formula & symmetry & theory & result \\
\hline
CoRhNiGe & F-43m & ML-DFT (r2SCAN) & formation energy with SOC -0.2 eV atom⁻¹ \\
CaPd$_3$Al$_9$ & R32 & ML-DFT (r2SCAN) & reflectance at a wavelength of 550 nm 53 % \\